Zr$_{10}$Ga$_{2}$As$_{3}$N$_{5}$ (space group P6$_{3}$mc, hexagonal) by ML-r2SCAN -> ε$_{2}$^inter(5 eV) 8.00
Mg$_{2}$Sn$_{3}$Ga$_{4}$ (space group P$\bar{1}$, triclinic) by ML-r2SCAN -> ε$_{2}$^inter(5 eV) 2.78
Ti$_{12}$Ga$_{9}$Co$_{6}$Ni$_{2}$Rh$_{5}$ (space group R3m, rhombohedral) by ML-r2SCAN -> ε$_{2}$^inter(5 eV) 10.1
Pd4CuSi (space group C2/m) by ML-r2SCAN -> ε$_{2}$^inter(5 eV) 5.73
Ti$_{4}$GaSi$_{4}$ (space group C2/m, monoclinic) by ML-r2SCAN -> ε$_{2}$^inter(5 eV) 14.3
La$_{2}$CeBiTe$_{2}$ (space group P3m1, trigonal) by ML-r²SCAN+rVV10 -> ε$_{2}$^inter(5 eV) 9.3
SrMg4Co5 (space group P4/mmm) by ML-r2SCAN -> ε$_{2}$^inter(5 eV) 4.45
Ba$_{5}$Cu$_{2}$Sc (space group I4/mcm, tetragonal) by ML-r2SCAN -> ε$_{2}$^inter(5 eV) 2.51
La$_{2}$IrIn (space group Cmcm, orthorhombic) by ML-r2SCAN -> ε$_{2}$^inter(5 eV) 8.17
TaVNi2B2 (space group Pmn21) by ML-r2SCAN -> ε$_{2}$^inter(5 eV) 10.4
V4Ga3Co3Cu21Pd (space group R3m) by ML-r2SCAN -> ε$_{2}$^inter(5 eV) 7.04
Ti$_{5}$Rh$_{6}$Ga (space group Immm, orthorhombic) by ML-r2SCAN -> ε$_{2}$^inter(5 eV) 11.8
LaAu2 (space group Fd-3m) by ML-r2SCAN -> ε$_{2}$^inter(5 eV) 7.76
Sc3Ir2Pd (space group P4/mmm) by ML-r2SCAN -> ε$_{2}$^inter(5 eV) 15.1
Y2Cu3As4 (space group Cmcm) by ML-r²SCAN+rVV10 -> ε$_{2}$^inter(5 eV) 9.1
Ba$_{3}$AgPb$_{3}$ (space group C2/m, monoclinic) by ML-r2SCAN -> ε$_{2}$^inter(5 eV) 4.93
Ca$_{2}$La$_{4}$Al$_{3}$InAu$_{5}$ (space group P$\bar{3}$m1, trigonal) by ML-r2SCAN -> ε$_{2}$^inter(5 eV) 6.75
Ag$_{2}$CuCeSe$_{3}$S (space group Cm, monoclinic) by ML-r²SCAN+rVV10 -> ε$_{2}$^inter(5 eV) 6.40
Mg$_{4}$InGa (space group C2/m, monoclinic) by ML-r2SCAN -> ε$_{2}$^inter(5 eV) 1.14
ZnYIr2Al (space group Imm2) by ML-r2SCAN -> ε$_{2}$^inter(5 eV) 7.17
Tl4Sn (space group C2/m) by ML-r2SCAN -> ε$_{2}$^inter(5 eV) 2.25
Zr$_{6}$MnZn$_{5}$ (space group Immm, orthorhombic) by ML-r2SCAN -> ε$_{2}$^inter(5 eV) 7.28
orthorhombic ThRe₂Si₂ (space group Imma) by ML-r2SCAN -> ε$_{2}$^inter(5 eV) 12.7
CaMg$_{3}$Cu$_{8}$ (space group R3m, rhombohedral) by ML-r2SCAN -> ε$_{2}$^inter(5 eV) 4.35